Predictions of a model fitted to DFT for possibly hypothetical materials.

Ir6Sn5B2 [P-62m], B and Ir on each other's sites, charge: 0
functional: ML-r²SCAN
total energy change on exchanging the positions of two nearby atoms: 3.05 eV

amorphous 27.7Y2O3·54TeO2·18.2La2O3
functional: ML-r²SCAN
remark: a learned potential made the glass
static relative permittivity ε_r: 17.9

RhSrSi3 [Cmmm, No. 65], (100) facet
functional: ML-r²SCAN
work function φ: 3.68 eV

NaB3H8 [Pmn21, No. 31]
functional: ML-r2SCAN+rVV10
remark: without LO-TO splitting
ω_max(Γ): 2673 1/cm

tetragonal InGaSb2(100) [zincblende (110)] contacted by hexagonal LaCu2(0001)
functional: ML-r2SCAN+rVV10 with HSE06 band edges
remark: this method failed a lab check
n-type Schottky barrier: -0.04 eV

TaLaON2 [I212121, No. 24], Ni_Ta center
functional: ML-DD-RSH-CAM
remark: further charges may be stable
charge-state transition level (0/+1) referenced to the VBM: 0.31 eV

CuRb4TeO6 [P-1, No. 2]
functional: ML-r²SCAN
remark: without LO-TO splitting
ω_max(Γ): 651 1/cm

Mo3Sr8BaO18 [P1, No. 1], (10-2) facet, from the bulk band edges
functional: ML-HSE06
ionisation energy: 5.36 eV

MoZnBe2O6 [P21/c, No. 14], (10-1) facet, from the bulk band edges
functional: ML-HSE06
ionisation energy: 8.56 eV

Ag4Co4Ga4Y [Imm2, No. 44]
functional: ML-LDA
ΔE_f: -0.17 eV per atom

interface between a-Ga0.9Dy0.1O1.5 and GaN
functional: ML-r2SCAN with hybrid band edges
remark: a learned potential made the glass; this method failed a lab check; 4f levels left out
conduction-edge offset (Ga0.9Dy0.1O1.5 minus GaN): 0.51 eV

MoY6Se12 [R-3, No. 148]
functional: ML-r²SCAN
ΔE_f: -1.73 eV per atom